# ML estimates for real and hypothetical materials (not calculations)

At the ML-r²SCAN level, a (112) slab of Nd-Co-Al compound Nd₂Co₂Al in Immm shows a surface energy of 1.09 J/m².

At the ML-HSE06 level, non-crystalline GeO₁.₃₃₃N₀.₄₄₄ (remark: a learned potential made the glass) shows an estimated gap with tail states of 3.47 eV.

At the ML-r²SCAN level, CaSi on ZnO(0001) shows an interface energy of -3.49 J/m².

According to ML-r²SCAN, a neutral C vacancy defect (v_C) in lanthanum niobium carbide (LaNb₃C₃) in I4₁32 (C-rich regime) has a formation energy of 1.94 eV.

According to ML-r²SCAN, the Pd-Ga-Al compound PdGaAl in P-6m2 has a phonon-limited resistivity at 300 K of 10.6 μΩ cm.

According to ML-HSE06 + SOC, AlSb/In0.3125Al0.6875As on InP(001) (remark: this method failed a lab check) has a hole barrier from the first layer into the second of 0.77 eV.

According to ML-r²SCAN, GdNb15C4N12 in P-3m1 has an estimated band gap of 0.00 eV.

According to ML-r²SCAN, copper ruthenium oxide (Cu₅RuO₄) in P2₁/m has a bulk modulus of 112 GPa.

At the ML-HSE06 + SOC level, the Al₀.₅₆₂₅Ga₀.₄₃₇₅As₀.₉₃₇₅Sb₀.₀₆₂₅/AlSb₀.₄₃₇₅As₀.₅₆₂₅ interface, strained to GaSb (001) (remark: this method failed a lab check) shows an electron barrier from the first layer into the second of 0.30 eV.

According to ML-HSE06, Cs₂PuAt₂I₄ in I4/mmm has an estimated band gap of 1.32 eV.

At the ML-r²SCAN level, a (21-31) slab of Ba-Cu-Au compound BaCu₂Au₃ in P6/mmm shows a work function of 3.48 eV.

At the ML-r²SCAN level, a (01-18)-oriented ZnGe₂As₂ surface in R-3m shows a work function of 4.63 eV.